Surrogate-model predictions (not simulated directly)

Calculations on an amorphous HfMgO3 gate dielectric on SiGe with ML-r²SCAN with hybrid band edges (remark: a learned potential made the glass; this method failed a lab check) yield a barrier height for electrons going from the semiconductor to the insulator of 2.2 eV.

With ML-r²SCAN with hybrid band edges, we obtain for amorphous LuYO3 on GaN (remark: a learned potential made the glass; this method failed a lab check) a barrier height for electrons going from the semiconductor to the insulator of 1.3 eV.

Calculations on amorphous Hf0.8Mg0.2O1.8 on InGaAs2 with ML-r²SCAN with hybrid band edges (remark: a learned potential made the glass; this method failed a lab check) yield a barrier height for electrons going from the semiconductor to the insulator of 2.9 eV.

Calculations on an amorphous Sc0.8Ga0.2O1.5 gate dielectric on ML MoS2 with ML-r²SCAN with hybrid band edges (remark: a learned potential made the glass; this method failed a lab check) yield a barrier height for electrons going from the semiconductor to the insulator of 2.5 eV.

Calculations on an amorphous La0.6Mg0.4O0.79N0.34 gate dielectric on Si with ML-r²SCAN with hybrid band edges (remark: a learned potential made the glass; this method failed a lab check) yield a barrier height for electrons going from the semiconductor to the insulator of 0.8 eV.

With ML-r²SCAN with hybrid band edges, we obtain for amorphous Be0.8Ti0.2O1.2 on GaN (remark: a learned potential made the glass; this method failed a lab check) a barrier height for electrons going from the semiconductor to the insulator of 1.6 eV.

With ML-r²SCAN with hybrid band edges, we obtain for an amorphous Si0.8Y0.2O1.38N0.35 gate dielectric on ML WSe2 (remark: a learned potential made the glass; this method failed a lab check) a barrier height for electrons going from the semiconductor to the insulator of 1.9 eV.

Calculations on an amorphous Ta0.9Lu0.1O2.4 gate dielectric on ML MoS2 with ML-r²SCAN with hybrid band edges (remark: a learned potential made the glass; this method failed a lab check) yield a barrier height for electrons going from the semiconductor to the insulator of 1.2 eV.

Calculations on amorphous Al0.5Hf0.5O1.27N0.32 on monolayer MoS2 with ML-r²SCAN with hybrid band edges (remark: a learned potential made the glass; this method failed a lab check) yield a barrier height for electrons going from the semiconductor to the insulator of 2.1 eV.

With ML-r²SCAN with hybrid band edges, we obtain for amorphous Ta2Zr2O9 on GaN (remark: a learned potential made the glass; this method failed a lab check) a barrier height for electrons going from the semiconductor to the insulator of 1.3 eV.

With ML-r²SCAN with hybrid band edges, we obtain for an amorphous Mg2Ta2O7 gate dielectric on GaN (remark: a learned potential made the glass; this method failed a lab check) a barrier height for electrons going from the semiconductor to the insulator of 1.7 eV.

With ML-r²SCAN with hybrid band edges, we obtain for an amorphous Si0.9B0.1O1.19N0.51 gate dielectric on GaN (remark: a learned potential made the glass; this method failed a lab check) a barrier height for electrons going from the semiconductor to the insulator of 3.6 eV.

Calculations on amorphous Si0.8Y0.2O1.38N0.35 on Si with ML-r²SCAN with hybrid band edges (remark: a learned potential made the glass; this method failed a lab check) yield a barrier height for electrons going from the semiconductor to the insulator of 2.2 eV.

Calculations on an amorphous Sc0.7Ti0.3O1.65 gate dielectric on Ge7Sn with ML-r²SCAN with hybrid band edges (remark: a learned potential made the glass; this method failed a lab check) yield a barrier height for electrons going from the semiconductor to the insulator of 2.4 eV.

Calculations on an amorphous Si0.9Ge0.1O2 gate dielectric on GaN with ML-r²SCAN with hybrid band edges (remark: a learned potential made the glass; this method failed a lab check) yield a barrier height for electrons going from the semiconductor to the insulator of 3.4 eV.

Calculations on amorphous Pr2O3 on monolayer WSe2 with ML-r²SCAN with hybrid band edges (remark: a learned potential made the glass; this method failed a lab check; 4f levels left out) yield a barrier height for electrons going from the semiconductor to the insulator of 2.8 eV.